zinc oxide/In0.0625Al0.25Ga0.6875N heterojunction on GaN(0001); ML-HSE06 + spin-orbit coupling (remark: this method failed a lab check); VBO (ZnO relative to In0.0625Al0.25Ga0.6875N) 0.19 eV
As2 Eu1 Mg2 in Cmm2, orthorhombic; ML-r²SCAN; estimated E_gap 0.12 eV
Ca1 Mn4 O16 Sr1 in P-1, triclinic; ML-HSE06; electronic contribution to the dielectric constant 3.49
Cd1 Cu2 Ge1 S3 Te1 in Cm, monoclinic, Ir on the Te site; ML-HSE06 (remark: further charges may be stable); (0/+1) thermodynamic transition level above the valence band edge 0.16 eV
Mg3Zn2Ga in P4/mmm; ML-r²SCAN; estimated E_gap 0.00 eV
non-crystalline Ga2O3-ZnO-In2O3 (molar ratio 67.3:23:9.7); ML-r2SCAN+rVV10 (remark: a learned potential made the glass); E-modulus 112 GPa
Fm-3m Al(111) on Pnma IrSi(011); ML-r2SCAN+rVV10 (remark: this method failed a lab check); ideal work of separation (W_sep) 2.54 J m⁻²
CuZn(110) on Cu2O(111) (cuprite structure); ML-r2SCAN+rVV10 with HSE06 band edges; electron injection barrier 1.04 eV
As1 Rh1 Te1 in P213, cubic; ML-HSE06 with spin-orbit coupling where it matters, averaged at 300 K, over all directions; avg. m_h* at the HSE06 level 0.281 mₑ
Al4 Co1 Pt1 Y2 in Amm2, orthorhombic; ML-r²SCAN; incompressibility 98 GPa
NbPt9In2 in P4/mmm, (001) surface; ML-r²SCAN; ΔE_F* (r2SCAN) -0.21 eV
Cu1 H1 Ni2 S4 Tl2 in Aem2, orthorhombic; ML-HSE06; estimated E_gap 1.54 eV
C4 Nb7 Si4 in Immm, orthorhombic, neutral C vacancy, C-rich; ML-r²SCAN; defect formation energy 0.58 eV
zirconium dodecaboride/β-Ga2O3(010) interface; ML-r²SCAN; interfacial energy γ 1.01 J m⁻²
Ge2 Mo3 in Cmme, orthorhombic; ML-r²SCAN; bulk resistivity at room temperature 70 micro-ohm cm
cubic sodium fluoride (100)/orthorhombic silicon disulfide (010) stack; ML-r2SCAN+rVV10 with HSE06 band edges; VBO (NaF relative to SiS2) -1.55 eV